Compound  Space group  System  Method  Result
intermetallic Ru3Cu2  R3m, #160  -  ML-DFT (r2SCAN)  lead of parallel spins over the best other order 1 meV per magnetic atom
intermetallic Ba2Sc3Ni5  P4/nmm, #129  -  ML-DFT (r2SCAN)  density 5.54 g/cm³
Sr2GaHP  P21/m  -  ML-r²SCAN+rVV10  resistivity times mean free path 43.2 ×10⁻¹⁶ Ω m²
Sr2Li12HF  P-6m2, #187  -  ML-DFT (r2SCAN)  net magnetic moment 0.001 μB per atom
intermetallic Al5Pt  Cmmm, #65  -  ML-DFT (r2SCAN)  resistivity times mean free path along worst axis 14.1 ×10⁻¹⁶ Ω m²
Mg4Pt2InSi  P-6m2  -  ML-DFT (r2SCAN)  Young's modulus 137 GPa
intermetallic Mg4AgIn3  P4/mmm, #123  -  ML-DFT (r2SCAN)  reflectance (650 nm) 85.3 %
vanadium pentoxide (V2O5)  I4/mmm, #139  neutral O vacancy, under oxygen-rich conditions  ML-DFT (r2SCAN)  unrelaxed formation energy 3.29 eV
Hf2ZrTi4Sb2  P31m  -  ML-DFT (r2SCAN)  interband ε2 (0.5 eV) 60
francium protactinium iodide (Fr2PaI6)  Fm-3m, #225  -  ML-hybrid DFT (HSE06)  predicted least direct gap with spin-orbit coupling 2.77 eV
SiIrBe2  P2_1/c, #14  -  ML-DFT (r2SCAN)  states at Fermi level 0.158 per eV per atom
cesium sodium cadmium telluride (CsNaCdTe2)  Cccm, #66  temp. 300 K  ML-r²SCAN+rVV10  lattice thermal conductivity (c) 0.79 W/(m K)
zinc indium aluminum arsenide (ZnIn3Al2As6)  P31m, #157  -  ML-DFT (r2SCAN)  net magnetic moment 0.000 μB per atom
K2Cr2HAsO10  P-1, #2  -  ML-hybrid DFT (HSE06)  reflectance below the gap 0.0633
K5Mg18Ga5Cu12O40  P1, #1  -  ML-DFT (r2SCAN)  net magnetic moment 0.001 μB per atom
NiMoPt2  P4/mmm  -  ML-DFT (r2SCAN)  cohesive energy 5.62 eV/atom